Learned estimates of DFT results for known or invented materials.

Calculations on the (111) surface of Pd2Al (Fm-3m) with ML-GGA-PBEsol yield a work function of 4.7 eV.
With ML-r2SCAN+rVV10, we obtain for the (111) surface of tetragonal Fe4Ni3Pd2 (I-4m2, tetragonal) a work function of 4.5 eV.